ML-r²SCAN gives Sr18PdTi6Ge2O36 [P2] an electron effective mass of 4 electron masses.